Output of a DFT surrogate (not simulated directly):

[ML-r2SCAN] Ga on top of ZnO (10-10): specific interfacial energy = 0.52 J m⁻²
[ML-r2SCAN] VN on top of In2AsP (001): specific interfacial energy = 0.82 J m⁻²
[ML-r2SCAN] LaPd5 on top of AlGaN2 (10-10): specific interfacial energy = 0.93 J m⁻²
[ML-r2SCAN] YIn3 on top of InAlP2 (001): specific interfacial energy = 0.08 J m⁻²
[ML-r2SCAN] Fe5Si3 on Si(001), with segregated Sb: specific interfacial energy = 1.75 J m⁻²
[ML-r2SCAN] Zr2Ag on top of GaAs (001): specific interfacial energy = -0.95 J m⁻²
[ML-r2SCAN] Sc3FeC4 on top of AlGaN2 (000-1): specific interfacial energy = 0.05 J m⁻²
[ML-r2SCAN] Tl on top of BeTe (001): specific interfacial energy = 0.20 J m⁻²
[ML-r2SCAN] Sc5Sn3 on AlGaN2(10-10): specific interfacial energy = -0.48 J m⁻²
[ML-r2SCAN] ZrIr3 on top of ZnO (0001): specific interfacial energy = -0.60 J m⁻²
[ML-r2SCAN] Sc on AlP(110): specific interfacial energy = -1.84 J m⁻²
[ML-r2SCAN] MoIr3 on top of Cd2SeTe (110): specific interfacial energy = 1.64 J m⁻²
[ML-r2SCAN] PdGa5 on top of InAs (001): specific interfacial energy = 0.41 J m⁻²
[ML-r2SCAN] TaPd2 on AlGaSb2(001): specific interfacial energy = 0.22 J m⁻²
[ML-r2SCAN] RhPb on ZnTe(110): specific interfacial energy = 0.53 J m⁻²
[ML-r2SCAN] Nb3In on top of α-Ga2O3 (0001): specific interfacial energy = -0.51 J m⁻²
[ML-r2SCAN] PdGa on top of SiGe (001): specific interfacial energy = 0.87 J m⁻²
[ML-r2SCAN] V5Si3 on AlGaN2(0001): specific interfacial energy = 2.12 J m⁻²
[ML-r2SCAN] PtGa2 on top of AlGaAs2 (001): specific interfacial energy = 0.91 J m⁻²
[ML-r2SCAN] Ni5Ga3 on O-terminated diamond(110): specific interfacial energy = 0.86 J m⁻²
[ML-r2SCAN] Y on top of BAs (001): specific interfacial energy = -2.08 J m⁻²
[ML-r2SCAN] TaB2 on top of Si (110): specific interfacial energy = 1.09 J m⁻²
[ML-r2SCAN] PtGa2 on top of 4H-SiC (000-1): specific interfacial energy = 1.59 J m⁻²
[ML-r2SCAN] Y2C on top of SiGe (001): specific interfacial energy = -0.75 J m⁻²